ML-r2SCAN gives AgIn(SO4)2 [R-3] (at 300 K) a four phonon percent of heat carrying phonons scattering of 27.7.